{"compound": "Ni6SiO8", "space_group": "Fm-3m", "system": "O vacancy, in the growth that favours it most", "method": "ML-r2SCAN with HSE06 band edges", "remark": "further charges may be stable", "defect formation energy with E_F halfway between the VBM and CBM [eV]": 2.45}
{"compound": "Cu6Zn3Sn3Se4S8", "space_group": "Cm, #8", "system": "interstitial Na", "method": "an ML model of the study of a defect (r2SCAN, against HSE06's band edges)", "remark": "further charges may be stable", "E_form (mid-gap Fermi level, growth conditions favoring the defect) [eV]": 1.45}
{"compound": "Bi(BF4)3", "space_group": "P63/m, #176", "system": "Zn dopant on a Bi site, in the growth that favours it most", "method": "ML-r2SCAN with HSE06 band edges", "remark": "further charges may be stable", "defect formation energy with E_F halfway between the VBM and CBM [eV]": 0.04}
{"compound": "SrS", "space_group": "Fm-3m", "system": "O on S's site, in the growth that favours it most", "method": "ML-r2SCAN+rVV10 with HSE06 band edges", "remark": "further charges may be stable", "defect formation energy with E_F halfway between the VBM and CBM [eV]": 0.95}
{"compound": "YAu3S3", "space_group": "R-3, #148", "system": "Sr dopant on an Au site, in the growth that favours it most", "method": "ML-r2SCAN with HSE06 band edges", "remark": "further charges may be stable", "defect formation energy with E_F halfway between the VBM and CBM [eV]": 1.62}
{"compound": "CsTeS3", "space_group": "P21/c, #14", "system": "P dopant on a S site, in the growth that favours it most", "method": "ML-r2SCAN+rVV10 with HSE06 band edges", "remark": "further charges may be stable", "defect formation energy with E_F halfway between the VBM and CBM [eV]": 1.75}
{"compound": "ScAsO4", "space_group": "I41/amd", "system": "Mg on Sc's site, in the growth that favours it most", "method": "ML-r2SCAN with HSE06 band edges", "remark": "further charges may be stable", "defect formation energy with E_F halfway between the VBM and CBM [eV]": 0.43}
{"compound": "MgAlIO6", "space_group": "P-31c, #163", "system": "Cl dopant on an I site, in the growth that favours it most", "method": "ML-r2SCAN with HSE06 band edges", "remark": "further charges may be stable", "defect formation energy with E_F halfway between the VBM and CBM [eV]": 2.86}